Rough figures, taken from calculations and perturbed at random

4H-SiC, vacant silicon site beside a Ti_Si substitution; approximate HSE06 (remark: Ti_Si–v_Si(-4) may not be converged; Ti_Si–v_Si can rearrange into a lower defect); transition level below conduction band (-3/-4) 0.13 eV